Properties predicted by machine learning for materials that may not exist (not first-principles results):

ML-r²SCAN+rVV10 run on Mn3Cs2Te4 (Ibam, orthorhombic), (120) facet finished: specific surface energy = 0.38 J m⁻²
ML-r2SCAN run on fcc NiZr2, (100) facet finished: specific surface energy = 1.95 J m⁻²
ML-r2SCAN run on HfCaI6 (R3), (01-12) surface finished: specific surface energy = 0.09 J m⁻²
ML-r2SCAN run on Ag4Se (P-1, triclinic), (1-20) facet finished: specific surface energy = 0.54 J m⁻²
ML-r2SCAN run on Gd2Mg17 (Pmmn), (001) surface finished: specific surface energy = 0.82 J m⁻²
ML-r2SCAN run on La3NC4 (C2/m, monoclinic), (40-1) facet finished: specific surface energy = 0.79 J m⁻²
ML-r2SCAN run on NbNi3 (I4/mmm), (001) surface finished: specific surface energy = 2.71 J m⁻²
ML-r²SCAN+rVV10 run on BiSiO3F (Amm2, orthorhombic), (015) facet finished: specific surface energy = 0.93 J m⁻²
ML-r2SCAN run on TiReSi (Ima2), (110) surface finished: specific surface energy = 2.59 J m⁻²
ML-r2SCAN run on AuSmGe (P6_3mc, hexagonal), (11-20) facet finished: specific surface energy = 1.23 J m⁻²
ML-r2SCAN run on V2GdK3O8 (P2_1/m, monoclinic), (100) facet finished: specific surface energy = 0.40 J m⁻²
ML-r²SCAN+rVV10 run on GeSn2S5 (Pnma), (107) surface finished: specific surface energy = 0.25 J m⁻²